monoclinic BiScTe3 (No. 10), interstitial Co atom
functional: an ML model of the study of a defect (r2SCAN+rVV10, against HSE06's band edges)
remark: further charges may be stable
defect formation energy for a midgap Fermi level, minimized over the allowed atomic chemical potentials: 1.43 eV

non-crystalline As0.12S0.88
functional: an ML model of a learned potential
specific mass: 2.25 g/cm^3

film of La on GaN (000-1)
functional: ML-r²SCAN
specific interfacial energy: -1.31 J m⁻²

trigonal La3TiO7 (No. 156)
functional: ML-r2SCAN+U and HSE06
total (electronic + ionic) dielectric constant: 25.6

ScPd2Si2 (I4/mmm), (103) surface
functional: ML-RPBE
RPBE ΔE_ads(*Cl): -1.40 eV

MgCrCu5SiSb2P (Pmm2)
functional: ML-r²SCAN
intrinsic resistivity at 300 K: 37.1 uOhm cm

monoclinic W2Ni8Pt (No. 12)
functional: ML-r²SCAN
ΔEf: -0.06 eV per atom

film of YPt2 on GaN (10-10)
functional: ML-r2SCAN with HSE06 band edges
remark: this method failed a lab check
Schottky barrier to the conduction band: 1.44 eV

triclinic Li2W2O7 (No. 2)
functional: ML-r²SCAN
remark: without LO-TO splitting
highest optical phonon frequency at Γ: 972 cm-1

film of ScPd2Ga on InP (110)
functional: ML-r2SCAN with HSE06 band edges
remark: this method failed a lab check
Schottky barrier to the conduction band: 0.17 eV

Cd2BeO3 (P63mc)
functional: ML-r²SCAN
shear modulus G: 33.7 GPa

crystalline Mo3Ir electrode on a-HfO2
functional: ML-r²SCAN
remark: a learned potential made the glass
work of adhesion Wad for rigid separation: 2.87 J m⁻²